These calculated values have been blurred a little, so none is exact

α-aluminum oxide (space group R-3c), interstitial oxygen neighboring carbon on the aluminum site (O_i–C_Al) | approximate HSE06 | binding energy (positive if they attract) (C_Al(+1) + O_i(+1) → C_Al–O_i(+2)) 1.47 eV